# Values estimated by a neural network for materials that may not exist

When monoclinic Ta$_2$WV$_3$ in C2/m, no. 12 is calculated with ML-r²SCAN, the reflectance (dip in reflectance) is 53.7 %. When monoclinic Ba$_3$Hf$_{12}$Si$_{18}$Ni$_{32}$Pd$_4$ in P2/m, no. 10 is calculated with ML-r²SCAN, the reflectance (dip in reflectance) is 44.2 %. When monoclinic Zr$_8$Zn$_3$Ge$_8$Pd in C2/m, no. 12 is calculated with ML-r²SCAN, the reflectance (dip in reflectance) is 46.3 %. We ran ML-r²SCAN on ZrTiMoIr in F-43m and found that its reflectance (dip in reflectance) is 52.8 %.